Estimates for ideal, clean interfaces

According to ML-predicted r2SCAN+rVV10, the interface between tantalum (110) and tin dioxide (101) (remark: this method failed a lab check: a work of adhesion's change between two substrates) has a reversible work per unit area to separate the interface into two free surfaces of 5 J/m².

According to ML-predicted r2SCAN+rVV10, the silver (100) (Fm-3m)/tantalum monoboride (111) (Cmcm) interface has a work per unit area to separate the interface into two free surfaces of 2.7 J/m².

At the ML-predicted r2SCAN+rVV10 level, the Pd2B (010) (Pnnm)/HoTl (111) (Pm-3m) interface shows a work per unit area to separate the interface into two free surfaces of 3.1 J/m².

According to ML-predicted r2SCAN+rVV10, P6/mmm NbB2(0001) on Pa-3 MgSe2(100) (remark: this method failed a lab check: work of separation) has a work per unit area to separate the interface into two free surfaces of 3.1 J/m².

At the ML-predicted r2SCAN+rVV10 level, the Co2AlSi2 (0001) (P-3m1)/tin monosulfide (100) (Pnma) interface (remark: this method failed a lab check: work of separation) shows a work per unit area to separate the interface into two free surfaces of 0.6 J/m².

According to ML-predicted r2SCAN+rVV10, the Pd2B (101) (Pnnm)/praseodymium aluminate (10-14) (R-3c) interface (remark: this method failed a lab check: work of separation) has a work per unit area to separate the interface into two free surfaces of 1.2 J/m².

At the ML-predicted r2SCAN+rVV10 level, the MgCu2 (111) (Fd-3m)/sodium telluride (111) (Fm-3m) interface (remark: this method failed a lab check: work of separation) shows a work per unit area to separate the interface into two free surfaces of 1 J/m².

According to ML-predicted r2SCAN+rVV10, the pentamolybdenum trisilicide (100) (I4/mcm)/silica (001) (I-42d) interface (remark: this method failed a lab check: work of separation) has a work per unit area to separate the interface into two free surfaces of 2.3 J/m².